| compound | space group | case | theory | remark | result |
|---|---|---|---|---|---|
| Fm-3m Pt(111) on Pmc21 ScAlN2(110) [wurtzite (10-10)] | - | - | ML-r²SCAN+rVV10 | this method failed a lab check | work of separation 2.79 J/m² |
| Pm-3m YPt3(100)/R-3m CsICl2(11-20) stack | - | - | ML-r²SCAN+rVV10 with HSE06 band edges | this method failed a lab check | n-type barrier height 1.51 eV |
| amorphous Ge25Sb32Si13Se30 | - | - | ML-HSE06 | a learned potential made the glass | predicted electronic gap not counting tail states 1.47 eV |
| a-Co71Nb15Ta8Fe6 | - | - | ML-r2SCAN | a learned potential made the glass | density 9.81 g/cm3 |
| Ca4Bi2O9 | P63/m | - | ML-DD-RSH-CAM with spin-orbit coupling | - | predicted band-gap energy 4.68 eV |
| triclinic VTlSi2S7 | P1 | at T = 300 K | ML-r2SCAN | - | isotope-pure lattice thermal conductivity (LTC) 0.71 W/m·K |
| triclinic Ga16Ru7Sc6 | P-1 | neutral Sc vacancy (V_{Sc}), Sc-rich growth conditions | ML-r2SCAN | - | defect formation energy 2.79 eV |
| K(110) on HfSiO4(100) (zircon structure) | - | - | ML-r²SCAN+rVV10 with HSE06 band edges | - | n-type barrier height 1.52 eV |
| monoclinic PtOS | C2/m | - | ML-r²SCAN+rVV10 | without LO-TO splitting | highest optical phonon frequency at Γ 626 cm-1 |
| melt-quenched amorphous Bi40Te30S30 (at.%) | - | - | ML-r²SCAN with HSE06's shift | a learned potential made the glass; this method failed a lab check | predicted Tauc-plot optical bandgap 1.06 eV |
| melt-quenched amorphous (ZnO)0.711(In2O3)0.111(SnO2)0.178 | - | - | ML-r2SCAN | a learned potential made the glass | total dielectric constant (electronic + ionic) 14.3 |
| tetragonal AlInBaSe4 | P4/nbm | - | ML-r²SCAN+rVV10 | - | shear modulus of elasticity 17.5 GPa |
| melt-quenched amorphous (HfO2)0.473(B2O3)0.214(Nb2O5)0.183(La2O3)0.13 | - | - | ML-r²SCAN+rVV10 | a learned potential made the glass | formation energy per atom -3.23 eV per atom |
| rhombohedral TaMoN2 | R-3m | neutral N vacancy (V_{N}), N-rich growth conditions | ML-r2SCAN | - | defect formation energy 1.01 eV |
| tetragonal InMgSiN3 | P4_2nm | - | ML-r2SCAN | - | predicted band-gap energy 2.03 eV |
| Li2InYSe4 | P-3m1 | (10-12) surface | ML-r²SCAN+rVV10 | - | E_surf 0.50 J/m² |
| ZnO(0001)/Zr2Rh interface | - | - | ML-r²SCAN with HSE06 band edges | this method failed a lab check | n-type barrier height -0.33 eV |
| tetragonal Zn2CaBaF8 | I-4 | at T = 300 K | ML-r2SCAN | - | isotope-pure lattice thermal conductivity (LTC) 1.19 W/m·K |
| Y8ZnBa3Se16 | P-4m2 | (110) surface | ML-r²SCAN+rVV10 | - | ionization potential (IP) 5.26 eV |
| orthorhombic Bi2HfCs2 | Ibam | - | ML-r2SCAN | - | clamped-ion permittivity ε∞ computed with the r2SCAN functional 7.04 |
| interface of AlAs0.0625Sb0.9375 with Al0.1875Ga0.8125Sb (substrate: InAs(001)) | - | - | ML-HSE06 + SOC | this method failed a lab check | VBO (AlAs0.0625Sb0.9375 − Al0.1875Ga0.8125Sb) -0.41 eV |
| trigonal SGe2 | P321 | - | ML-PBEsol | - | formation energy from the elements -0.14 eV per atom |
| melt-quenched amorphous (In2O3)0.752(Al2O3)0.083(SnO2)0.165 | - | - | ML-r²SCAN+rVV10 | a learned potential made the glass | modulus of elasticity in tension 112 GPa |
| monoclinic Ba2P2Se6 | P2_1/c | As atom occupying a Se lattice site (As_{Se}) | ML-HSE06 | further charges may be stable | donor level (+1/0) above Ev 0.78 eV |
| P213 RuGe(100) on Fd-3m Si(111), fit 2 | - | - | ML-r²SCAN+rVV10 with HSE06 band edges | - | VBO (RuGe − Si) 0.32 eV |
| melt-quenched amorphous Ga12Ge44Si4S40 | - | - | an ML model of a learned potential | - | density 3.78 g/cm3 |
| monoclinic CeLa2Cs3Se6(30-1) slab | C2/m | - | ML-r²SCAN+rVV10 | - | ionization potential (IP) 2.62 eV |
| tetragonal Ni2EuGe2 | I4/mmm | - | ML-HSE06 | - | predicted band-gap energy 0.00 eV |
| triclinic TaZnO3F | P-1 | Co atom occupying a Zn lattice site (Co_{Zn}), in the growth limit that most favours this defect | ML-r²SCAN with HSE06 band edges | further charges may be stable | formation energy (EF = Eg/2) 0.27 eV |
| monoclinic V3LiO8(100) slab | P2_1/m | from the bulk band edges | ML-r2SCAN | - | ionization potential (IP) 8.42 eV |
| orthorhombic RuTa2Zr(110) slab | Immm | - | ML-r2SCAN | - | E_surf 2.60 J/m² |
| Fm-3m Cu(100) on Pnma Ba3GeO(010) | - | - | ML-r²SCAN+rVV10 with HSE06 band edges | this method failed a lab check | n-type barrier height 0.71 eV |